# Learned estimates of DFT results (not calculations)

We ran ML-DFT-HSE06 on Sc<sub>Hf</sub> in rubidium hafnium fluoride (RbHfF<sub>5</sub>) [Cmce] (remark: further charges may be stable) and found that its (+/0) donor level above the valence band is 0.75 eV.
We ran ML-r2SCAN+rVV10 with HSE06 band edges on V<sub>Se</sub> in lanthanum aluminum selenide (La<sub>3</sub>AlSe<sub>6</sub>) [Cmc2<sub>1</sub>] (remark: further charges may be stable) and found that its (+/0) donor level above the valence band is 2.50 eV.